non-crystalline SiO2-Y2O3 (molar ratio 71:29); ML-DFT (r2SCAN) (remark: a learned potential made the glass); ΔEf -3.33 eV per atom
monoclinic Ba2Si2O7 in C2; ML-hybrid DFT (HSE06); predicted energy gap 5.56 eV
monoclinic Zr4Cu2Ga5 (0 0 1) surface in P2/m; ML-DFT (r2SCAN); vacuum work function 4.26 eV
interface between Ca3Ir and amorphous SiO2; ML-DFT (r2SCAN) (remark: a learned potential made the glass); unrelaxed Wad 2.44 J/m²
orthorhombic Sc2TiO5 in Pnma; ML-r²SCANh; ε∞ 4.65
cubic InSb(110) deposited on hexagonal MoSe2(0001); ML-r²SCAN+rVV10 (remark: this method failed a lab check); ideal work of separation 0.23 J/m²
orthorhombic Ta2B in Fddd; ML-DFT-PBEsol; electrical resistivity at 300 K 26.6 μΩ·cm
Hf2Au in contact with 6H-SiC(000-1); ML-r²SCAN with HSE06 band edges (remark: this method failed a lab check); n-type barrier height 0.80 eV
rhombohedral Cu12ScNb3O16 (11-20) surface in R3m; ML-DFT (r2SCAN); surface energy γ 0.69 J/m²
orthorhombic Ga2TaSbO8 (1 5 1) surface in Cmmm; ML-DFT (r2SCAN); ionization potential (IP) 7.79 eV
Ba(110)–MoSi-terminated Mo3Si(001) (A15 type) interface; ML-r²SCAN+rVV10 (remark: this method failed a lab check); ideal work of separation 1.99 J/m²
triclinic Ni2Pt3Ir2 in P-1; ML-DFT (r2SCAN); K0 269 GPa